Machine-learning estimates, not calculations

Within ML-estimated HSE06, a complex of aluminum at a molybdenum site and a nitrogen atom occupying a sulfur site in 2H-MoS2 is found to have a binding energy when E_F lies at the conduction band's bottom of -1.04 eV.